VN(100) (Fm-3m)/Cu(110) (Fm-3m) stack, lattice match 4 by ML-r²SCAN+rVV10 (remark: this method failed a lab check) → work per unit area to separate the interface into two free surfaces 1.86 J/m2
MoS₂(0001) (P6₃/mmc)/ZnAl₂Se₄(001) (I-4) stack, lattice match 2 by ML-r²SCAN+rVV10 with HSE06 band edges → valence band discontinuity ΔEv (positive if higher in MoS₂) -0.02 eV